Ag2CdSnSe2S2 (C2), (100) surface | ML-r²SCAN+rVV10 | E$_{vac}$ − E$_{VBM}$ 5.5 eV
Ag(111)/W$_{2}$C(111) (ζ-Fe2N type) | ML-r²SCAN+rVV10 (remark: this method failed a lab check) | W$_{sep}$ 2.4 J/m2
Fe3Y on amorphous HfSiO4 with 7 O/nm² between them | ML-DFT-r2SCAN (remark: a learned potential made the glass; this method failed a lab check) | effective work function (EWF) 4.0 eV
(110)-oriented CsKCdSnTe$_{4}$ surface (I222) | ML-r²SCAN+rVV10 | E$_{vac}$ − E$_{VBM}$ 3.5 eV